Estimated by a model fitted to DFT

We ran ML-estimated HSE06 on the Ta-on-In substitution and O occupying one P site on neighbouring sites in zinc-blende InP and found that its binding energy of the neutral pair is 0.66 eV.
When Se at a site normally held by N directly beside a single Mn interstitial in β-Si3N4 is calculated with surrogate HSE06, the binding energy for all-neutral constituents is 1.13 eV.